# ML estimates for possibly hypothetical materials (not simulated directly)

| crystal | space group | method | formation energy with spin-orbit coupling [eV/atom] |
|---|---|---|---|
| ordered Rb₀.₅Na₀.₅InI₄ | P1̄, no. 2 | ML-r2SCAN+rVV10 | -0.9 |